In3 Ru8 Zn3 (space group Immm) by ML-r²SCAN -> unscreened plasma energy (minimum over polarisation directions) 2.36 eV